# Predictions of a model fitted to DFT for known or invented materials (not calculations)

According to ML-DFT (r2SCAN), LaPd7P2 (I4/mmm, #139) has a bare plasma frequency ω_pl of 3.80 eV.
At the ML-r2SCAN+rVV10 level, PuAuSn2As (Cmcm, #63) shows a bare plasma frequency ω_pl of 2.59 eV.
According to ML-DFT (r2SCAN), Mg5TaN6 (Cmmm, #65) has a bare plasma frequency ω_pl of 2.72 eV.
At the ML-DFT (r2SCAN) level, Sc7Nb3Al22Pd2 (R-3c) shows a bare plasma frequency ω_pl of 2.10 eV.
According to ML-DFT (r2SCAN), HfTaCo6 (P-3, #147) has a bare plasma frequency ω_pl of 2.75 eV.
According to ML-DFT (r2SCAN), ZrZnTi2 (P63/mmc, #194) has a bare plasma frequency ω_pl of 2.56 eV.
According to ML-DFT (r2SCAN), BaAu2Sn9 (I41/amd, #141) has a bare plasma frequency ω_pl of 3.25 eV.
According to ML-DFT (r2SCAN), Th15Sc10As2Pd5 (Immm) has a bare plasma frequency ω_pl of 2.07 eV.